{"formula": "Ca3MnSn6F29", "sg": "P21/c, No. 14", "xc": "ML-r2SCAN", "ΔE_f [eV per atom]": -3.03}
{"formula": "Ni3CrO4(SO4)2", "sg": "P-1, No. 2", "xc": "ML-r²SCAN+rVV10", "effective mass of holes [m_e]": 6.9}
{"formula": "Ba2Sr6Mg3CdO12", "sg": "P21/m", "case": "Y on Sr's site", "xc": "an ML model of the study of a defect (r²SCAN, against HSE06's band edges, with one trapped carrier's self-interaction removed)", "remark": "further charges may be stable", "formation energy of the defect with the Fermi level at mid-gap, under growth conditions that favour it [eV]": 0.04}
{"formula": "Al2O3/Al3Ta interface", "xc": "ML-r2SCAN", "remark": "a learned potential made the glass", "unrelaxed work of separation [J/m²]": 1.57}